Predictions of a model fitted to DFT for materials that may not exist (not simulated directly):

[ML-r2SCAN] Mn3Co4Sb (I4/mmm): charge-current spin polarization Pj = 98 %
[ML-r2SCAN+U+rVV10] NiTeF2 (R-3m): charge-current spin polarization Pj = -2 %
[ML-r2SCAN] WCu6Ga (P4/mmm): charge-current spin polarization Pj = 2 %
[ML-r2SCAN] Mn2CuAuN (P4/mmm): charge-current spin polarization Pj = 18 %
[ML-r2SCAN] La6SnFe2 (C2/m): charge-current spin polarization Pj = 13 %
[ML-r2SCAN] V12Te3Sn (Pmmm): charge-current spin polarization Pj = 0 %
[ML-r2SCAN] Mg2Co3Ni3C2 (P6mm): charge-current spin polarization Pj = 20 %
[ML-r2SCAN] VNi3 (Pm-3m): charge-current spin polarization Pj = 28 %